| Crystal | Space group | System | Method | Remark | Result |
|---|---|---|---|---|---|
| Zr6CO5 | C2/m | - | ML-DFT-r2SCAN | - | rms Fermi velocity 4.98 ×10⁵ m/s |
| Mg2AuFe | P4/mmm | - | ML-DFT-r2SCAN | - | longitudinal sound speed 4.08 km/s |
| tetragonal BaIr2GeZn | I4mm, tetragonal | - | ML-DFT-r2SCAN | - | cohesive energy 4.85 eV/atom |
| ZnBeGe2N4 | I-4 | Cu on Zn's site | ML-DFT-HSE06 | further charges may be stable | transition level below conduction band (+1/0) 3.46 eV |